Neural-network predictions for materials that may not exist.

Calculations on the (100) facet of MgHg2Te3 (Cmc21) with ML-BEEF-vdW, on RPBE's structures yield an adsorption energy of O by BEEF-vdW of 1.5 eV.
With ML-r2SCAN+rVV10 with HSE06 band edges, we obtain for Ti2AlC(0001) on AlSb(110) (remark: this method failed a lab check) an electron barrier of 0.8 eV.
With ML-RPBE, we obtain for the (10-10) facet of Sn2SiN (P63/mmc) an adsorption energy of H by RPBE of -0.2 eV.
Calculations on the Sc_Te + Te_Sc antisite pair in Sc9Te2 (Cmc21) (charge: 0) with ML-r²SCAN yield an energy to exchange two nearby atoms of 1.9 eV.
With ML-r²SCAN, we obtain for CdSe(000-1) covered by VRh3 an interface energy of 0.9 J/m².
With ML-r2SCAN+rVV10 with HSE06 band edges, we obtain for the Ag(111)–single-layer Bi2Se3 interface (remark: this method failed a lab check) an electron barrier of -0.9 eV.
Calculations on a neutral Mg vacancy in BaMgZn4 (Immm) (Mg-rich) with ML-r²SCAN yield a formation energy of 1.1 eV.
With ML-r²SCAN, we obtain for the (101) facet of Ru2YGeP (I4mm) a surface energy of 2.0 J/m2.
Calculations on amorphous B68Zn19Zr13 oxide with ML-r2SCAN+rVV10 (remark: a learned potential made the glass) yield a formation energy of -2.5 eV/atom.
Calculations on Mo7Ta2S2 (I4/mmm) with ML-r2SCAN+rVV10 yield a shear modulus of 81 GPa.
With ML-r2SCAN with hybrid band edges, we obtain for amorphous Ti0.9Dy0.1O1.95 on single-layer MoTe2 (remark: a learned potential made the glass; this method failed a lab check; 4f levels left out) an electron barrier of 0.0 eV.
With ML-r²SCAN, we obtain for crystalline Hf3Ag on amorphous ZrO2 with 7 O/nm² between them (remark: a learned potential made the glass; this method failed a lab check) an effective work function of 3.5 eV.
With ML-HSE06 with spin-orbit coupling where it matters, we obtain for Al2Ba2Te5 (Cmc21) a mean electron effective mass of 0.4 m_e.
With ML-r2SCAN+rVV10, we obtain for AgMg(110) on top of SrMoO4(001) (remark: this method failed a lab check) a work of separation of 0.7 J/m².
Calculations on MoMgCa2O6 (P4/nmm) (T/K = 300) with ML-r2SCAN+U yield an isotopically pure lattice thermal conductivity of 4 W/(m K).
Calculations on the AgCoO2(0001)/TiS2(0001) interface with ML-r2SCAN+rVV10 with HSE06 band edges yield a valence offset (film less substrate) of -0.9 eV.